# Values estimated by a neural network for known or invented materials (not simulated directly)

When Cu₃ZnO₄ (Pmm2, No. 25) is calculated with ML-r2SCAN+U, the estimated least direct gap is 1.3 eV.
When CuPt₂RhO₆ (Cmmm, No. 65) is calculated with ML-r2SCAN+U, the spin polarisation at Fermi level is -64 %.
We ran ML-DFT (r2SCAN) on Sc₂NbB₄ (Immm, No. 71) and found that its width of hyperbolic range is 0.00 eV.
When InTaF6 (P1) is calculated with ML-DFT (r2SCAN), the widest phonon gap is 137 cm-1.
We ran ML-r2SCAN+U on HfIn₂NbO₆ (P1̄, No. 2) (calculated at 300 K) and found that its frequency below which heat is carried (50%) is 46 cm-1.
When Sr₃Ga₆Ni₆Ge₄ (Pmc2₁, No. 26) is calculated with ML-DFT (r2SCAN), the interband ε2 (1 eV) is 33.
We ran ML-r2SCAN+U on NiCrMo₂O₈ (Pnma, No. 62) and found that its distance to the next conduction band of its spin is 0.0 eV.
We ran ML-DFT (r2SCAN) on Ir3Ru3Au (Pm) and found that its interband ε2 (1.25 eV) is 65.